Surrogate-model predictions

monoclinic zirconia (P2_1/c), Cu interstitial next to F substituting for O / ML-predicted hybrid DFT (HSE06) / binding energy (positive if they attract) (F_O(0) + Cu_i(-1) → F_O–Cu_i(-1)): 0.46 eV
3C-silicon carbide (F-43m), S substituting for C next to S substituting for C / estimated hybrid DFT (HSE06) (remark: shallow levels aren't counted) / transition level above valence band (+3/+2): 1.8 eV
alpha-quartz SiO2 (P3221), C on O's site next to Y on Si's site / surrogate hybrid DFT (HSE06) / binding energy (positive if they attract) (Fermi level at the conduction band's bottom): -1.16 eV
zinc-blende GaAs (F-43m), interstitial Li next to interstitial vanadium (V, which isn't a vacancy) / ML-estimated hybrid DFT (HSE06) (remark: shallow levels aren't counted) / transition level above valence band (+2/+1): 0.84 eV